Q: What does ML-r2SCAN give for BiGaTiO5 (space group C2/c)?
A: The energy spacing of the two uppermost valence bands is 0.48 eV.

Task: estimate the ML-r2SCAN result for Cs2LiNa(TeO3)2 (space group P-3m1).
Answer: energy spacing of the two uppermost valence bands 0.01 eV

Task: estimate the ML-r2SCAN result for Rb2Ga2S(SH)6 (space group Aea2).
Answer: energy spacing of the two uppermost valence bands 0.00 eV

Task: estimate the ML-r2SCAN result for CaMg2Ge2O7 (space group Cmc2_1).
Answer: energy spacing of the two uppermost valence bands 0.00 eV

Q: What does ML-r2SCAN+rVV10 give for ReO3F (space group P2/c)?
A: The energy spacing of the two uppermost valence bands is 0.00 eV.

Task: estimate the ML-r2SCAN result for ScTaF8 (space group P21/m).
Answer: energy spacing of the two uppermost valence bands 0.00 eV

Q: What does ML-r2SCAN+rVV10 give for RbCrGeSe3 (space group P2_1/m)?
A: The energy spacing of the two uppermost valence bands is 0.40 eV.

Task: estimate the ML-r2SCAN result for ScMoO4F (space group C2/m).
Answer: energy spacing of the two uppermost valence bands 0.01 eV

Q: What does ML-r2SCAN give for RaLuF5 (space group C2/c)?
A: The energy spacing of the two uppermost valence bands is 0.00 eV.

Q: What does ML-r2SCAN+rVV10 give for Al2Te4H34C2S27N4 (space group C2)?
A: The energy spacing of the two uppermost valence bands is 0.01 eV.

Q: What does ML-r2SCAN give for K9Sc9V8Pt3S31 (space group R-3m)?
A: The energy spacing of the two uppermost valence bands is 0.01 eV.

Q: What does ML-r2SCAN+rVV10 give for C11H13BrN2O5S (space group P-1)?
A: The energy spacing of the two uppermost valence bands is 0.05 eV.

Q: What does ML-r2SCAN give for Tl3LiCr4O14 (space group C2/c)?
A: The energy spacing of the two uppermost valence bands is 0.00 eV.

Q: What does ML-r2SCAN give for Y2HfO5 (space group C2/c)?
A: The energy spacing of the two uppermost valence bands is 0.01 eV.

Task: estimate the ML-r2SCAN result for GdMnSbO6 (space group P312).
Answer: energy spacing of the two uppermost valence bands 0.06 eV

Q: What does ML-r2SCAN+rVV10 give for Rb2BaCdBi2 (space group Ibam)?
A: The energy spacing of the two uppermost valence bands is 0.01 eV.